Compound	Symmetry	System	Functional	Remark	Result
orthorhombic dicalcium silicide (001)/cubic cadmium telluride (100) interface	-	-	ML-r2SCAN+rVV10	this method failed a lab check	work per unit area to separate the interface into two free surfaces 1.33 J m⁻²
Ca3SnTe4	I-4	(100) surface	ML-DFT-r2SCAN	-	γ_surf 0.31 J m⁻²
monoclinic Sr2TmBiO6	P21/c	-	ML-r2SCANh	without LO-TO splitting	highest-frequency Γ mode without LO–TO splitting 683 cm^-1
monoclinic K5Sn2	C2/m	-	ML-r2SCAN+rVV10	-	rigidity modulus 6.3 GPa